Values estimated by a neural network for known or invented materials:

At the ML-r2SCAN+rVV10 with HSE06 band edges level, a Mg2Si(110)/YN(100) stack shows a band offset VBM(Mg2Si) − VBM(YN) of 1.09 eV.
According to ML-r2SCAN+rVV10 with HSE06 band edges, I4/mmm SrO2(001) on I-42d CuGaSe2(110) has a band offset VBM(SrO2) − VBM(CuGaSe2) of -1.32 eV.
According to ML-r2SCAN+rVV10 with HSE06 band edges, P63/mmc TlInS2(0001) on R-3m NaLuS2(10-11) has a band offset VBM(TlInS2) − VBM(NaLuS2) of 1.52 eV.
At the ML-r2SCAN+rVV10 with HSE06 band edges level, R-3m LiRhO2(0001) on P42/nmc HfO2(101) shows a band offset VBM(LiRhO2) − VBM(HfO2) of 3.62 eV.